A fitted model's guesses for known or invented materials (not calculations):

Compound; Functional; Remark; Work of separation [J/m²]
Na(110) on CeO2(110) (fluorite structure); ML-r2SCAN+rVV10; this method failed a lab check; 1.47
MoB2(10−14) (rhombohedral MoB2 type)/Al3Sc(111) interface; ML-r2SCAN+rVV10; this method failed a lab check; 3.00
CuAu(101) on Ti-ended Ti2AlC(0001) (211 MAX structure); ML-r2SCAN+rVV10; this method failed a lab check; 4.24
Au(001) on MgAl2O4(001) (spinel structure); ML-r2SCAN+rVV10; this method failed a lab check; 0.72